Ca2GaN [Cmcm]; ML-r²SCAN; elastic constant (C13) 32 GPa
YCoAuP4 [Imma]; ML-r2SCAN+U; Poisson ratio 0.31
monoclinic Bi6Ag6Cr2Se3S12 [Pm]; ML-r2SCAN+rVV10; distance to the next valence band 0.17 eV
tetragonal CuPd3Sr2 [P4/mmm]; ML-r²SCAN; width of hyperbolic range 0.00 eV